Estimates from a network trained on simulations (not first-principles results).

Ni2Pt8Ag in C2/m
functional: ML-r2SCAN meta-GGA
spin polarisation of current: 19 %

U2KS6 in P21/c
functional: ML-r2SCAN meta-GGA
spin polarisation of current: 99 %